Within ML-r2SCAN, SrCaH4 [P21/c] is found to have a r2SCAN electronic dielectric constant of 3.76. Within ML-HSE06, HfTi3O8 [C222] is found to have an ε∞ of 4.83. Ca2(AsO4)F [Pbcm] was studied in ML-HSE06, where its ε∞ equals 2.73. Nd15TaGa7N7O25 [P-1] was studied in ML-r2SCAN, where its ε∞ equals 5.03. Within ML-HSE06, RbNaY2O4 [P63mc] is found to have an ε∞ of 3.25. SrMnPF [Pnn2] was studied in ML-r2SCAN and HSE06, where its ε∞ equals 5.74. Within ML-r2SCAN, Lu4HBr10Cl [Cm] is found to have a r2SCAN electronic dielectric constant of 3.32. Ba4Ge2S5Se3 [P1] was studied in ML-r2SCAN and r2SCAN+rVV10, where its ε∞ equals 5.07. CaLaAl3O7 [Cmm2] was studied in ML-HSE06, where its ε∞ equals 2.99. ScAl2SiSbTe4 [P-1] was studied in ML-HSE06, where its ε∞ equals 8.8. Gd2Pd2O7 pyrochlore was studied in ML-HSE06, on the structure from HSEsol, where its ion-clamped dielectric constant from the HSE06 hybrid functional equals 6.93. La2Mg6Co9GeO29 [P213] was studied in ML-r2SCAN, where its ε∞ equals 7.94. Within ML-HSE06, bismuth chromite [R-3c] is found to have an ε∞ of 6.66. SiPF [Pmn21] was studied in ML-r2SCAN and r2SCAN+rVV10, where its ε∞ equals 4.63. Within ML-r2SCAN+U and HSE06, CrTaNbO6 [P42nm] is found to have an ε∞ of 5.93. Within ML-HSE06, on the structure from r2SCAN+U, In4Pt2O9 [P-3c1] is found to have an ion-clamped dielectric constant from the HSE06 hybrid functional of 5.45.